Predictions of a model fitted to DFT for materials that may not exist:

When the (103) facet of Ag2BeSnS4 (space group #121) (from the bulk band edges) is calculated with ML-HSE06, the E_vac − E_VBM is 6.19 eV. We ran ML-r2SCAN+rVV10 with HSE06 band edges on a F self-interstitial (F_i) in Mg2FCl3 (space group #166) (remark: further charges may be stable) and found that its trap level E_t − E_v (+/0) is 1.29 eV.